Estimated by a model fitted to DFT

Calculations on substitutional Si on the O sublattice paired with Sr in place of one Hf atom in polar orthorhombic HfO2 with ML-predicted HSE06 (remark: shallow levels aren't counted) yield a +4/+2 thermodynamic level (from VBM) of 2.77 eV.